Machine-learning estimates, not calculations

1. P21/m ZrTe3(001) on Im-3m Nb(110): ML-predicted r2SCAN+rVV10 interface separation energy 1.84 J/m²
2. cubic CdS(100)/InAs(100): ML-predicted r2SCAN+rVV10 interface separation energy 1.3 J/m²
3. In(101)/NbB₂(0001): ML-predicted r2SCAN+rVV10 interface separation energy 3.35 J/m²
4. Pt(110)/HoTl(110): ML-predicted r2SCAN+rVV10 interface separation energy 4.67 J/m²
5. TaNi₂(112)/GeS(100): ML-predicted r2SCAN+rVV10 (remark: this method failed a lab check: work of separation) interface separation energy 2.16 J/m²
6. Pd₁₃Te₃(111)/ScB₂(0001): ML-predicted r2SCAN+rVV10 interface separation energy 4.27 J/m²
7. Nb₅Si₃(100)/SnTe(100): ML-predicted r2SCAN+rVV10 (remark: this method failed a lab check: work of separation) interface separation energy 2.24 J/m²
8. TbMg(100)/La₂TiO₅(001): ML-predicted r2SCAN+rVV10 (remark: this method failed a lab check: work of separation) interface separation energy 2.35 J/m²
9. Fe₄N(110)/AlInN₂(100) [wurtzite (11-20)]: ML-predicted r2SCAN+rVV10 (remark: this method failed a lab check: work of separation) interface separation energy 3.32 J/m²
10. GdTaO₄(001)/ZnGa₂Te₄(100): ML-predicted r2SCAN+rVV10 interface separation energy 0.29 J/m²
11. ZrGe₂(010)/NiAs(101̄1): ML-predicted r2SCAN+rVV10 interface separation energy 2.86 J/m²
12. Pmmn Ag3Sn(100) on Fdd2 Ba3P4(010): ML-predicted r2SCAN+rVV10 (remark: this method failed a lab check: work of separation) interface separation energy 0.86 J/m²
13. YbIn(111)/hexagonal C(0001): ML-predicted r2SCAN+rVV10 interface separation energy 0.84 J/m²
14. Pd-terminated PdCoO₂(0001)/Ca(001) interface: ML-predicted r2SCAN+rVV10 (remark: this method has passed no lab check, and failed one on pairs that react) work of interfacial separation per unit area 3.47 J/m²
15. LaInO₃(001)/Ni(001) interface: ML-predicted r2SCAN+rVV10 (remark: this method failed a lab check: a work of adhesion's change between two substrates) work of interfacial separation per unit area 2.1 J/m²
16. ZrGe₂(021)/TiAlN₂(001) [rock salt (100)]: ML-predicted r2SCAN+rVV10 interface separation energy 1.74 J/m²
17. Al(111)/Fe(111): ML-predicted r2SCAN+rVV10 interface separation energy 4.36 J/m²
18. TiB₂(101̄2)/RuAl(100): ML-predicted r2SCAN+rVV10 interface separation energy 6.57 J/m²
19. NiSi₂(110)/Ga(001): ML-predicted r2SCAN+rVV10 interface separation energy 1.55 J/m²
20. Pm-3m Ni3Ge(100) on P42/n Zr3Ge(100): ML-predicted r2SCAN+rVV10 interface separation energy 4.56 J/m²
21. TaNi₃(010)/LaOF(100): ML-predicted r2SCAN+rVV10 (remark: this method failed a lab check: work of separation) interface separation energy 1.95 J/m²
22. HoTl(100)/SrBr₂(001): ML-predicted r2SCAN+rVV10 (remark: this method failed a lab check: work of separation) interface separation energy 0.92 J/m²
23. VNi₃(001)/Rh₂P(111): ML-predicted r2SCAN+rVV10 interface separation energy 3.72 J/m²
24. MnIr(112)/SrTiO₃(100): ML-predicted r2SCAN+rVV10 (remark: this method failed a lab check: work of separation) interface separation energy 1.88 J/m²